(C2SeF7)(AsF6) in P21/c, (10-2) surface | ML-r2SCAN+rVV10 | γ_surf: 0.11 J/m2